| Formula | Symmetry | Theory | Elastic shear modulus [GPa] |
|---|---|---|---|
| monoclinic B6Cr3Ge2Sn3Zn | No. 9 | ML-r2SCAN | 76 |
| orthorhombic InMgNi | No. 62 | ML-r2SCAN | 32.1 |